Neural-network predictions for materials that may not exist

- HfNiSb [F-43m, cubic]: ML-r2SCAN estimated E_gap 0.00 eV
- ZnSnF6 [R-3]: ML-TASK estimated E_gap 6.27 eV